These calculated values have been blurred a little, so none is exact

## m-HfO2, extra N atom between lattice sites paired with S substituting for O at nearest-neighbour distance
approximate HSE06 results
remark: S_O–N_i(0) can rearrange into a lower defect; S_O–N_i can rearrange into a lower defect; N_i can rearrange into a lower defect; a level of S_O–N_i may be missing
neutral binding energy: 0.26 eV